Estimated by a model fitted to DFT

| Compound | Symmetry | System | Theory | Migration barrier [eV] |
|---|---|---|---|---|
| ZnTe | F-43m | Ru migration by the interstitial mechanism, zinc-blende, charge +1 | surrogate HSE06 | 0.84 |
| diamond-cubic carbon | - | diffusion of C-site Pt via C vacancies, q=0 | estimated r2SCAN | 8.32 |
| corundum aluminum oxide | - | diffusion of Al-site W via Al vacancies, q=0 | ML-predicted r2SCAN | 3.01 |
| zinc-blende cadmium telluride | - | diffusion of Cd-site Re via Cd vacancies, q=-1 | ML-r2SCAN | 1.68 |
| rhombohedral LAO | - | migration of the I interstitial, q=-1 | estimated r2SCAN | 1.29 |
| zinc-blende boron arsenide | - | migration of the vanadium interstitial, q=0 | ML-predicted r2SCAN | 2.48 |
| rutile titania | - | migration of the Se interstitial, q=-2 | ML-predicted r2SCAN | 1.43 |
| WC-type tantalum mononitride | - | diffusion of Ta-site Na via Ta vacancies | ML-predicted r2SCAN | 3.52 |
| monoclinic hafnia | - | migration of the Mn interstitial, q=0 | estimated r2SCAN | 2.69 |
| bulk 2H-tungsten diselenide | - | migration of the Cu interstitial, q=+2 | ML-estimated r2SCAN | 0.73 |
| WS2 | P63/mmc | Be migration by the interstitial mechanism, bulk 2H, charge +2 | ML-estimated r2SCAN | 0.59 |
| bixbyite indium(III) oxide | - | diffusion of O-site Cl via O vacancies, q=+1 | ML-estimated HSE06 | 2.62 |
| 4H-silicon carbide | - | migration of the Sn interstitial, q=+4 | surrogate r2SCAN | 3.5 |
| Si | Fd-3m | Sb migration by the interstitial mechanism, diamond-cubic, charge 0 | ML-estimated r2SCAN | 0.79 |
| zinc-blende gallium(III) arsenide | - | migration of the Pd interstitial, q=0 | ML-estimated r2SCAN | 0.32 |
| zinc-blende ZnS | - | diffusion of Zn-site Mo via Zn vacancies, q=0 | ML-r2SCAN | 1.79 |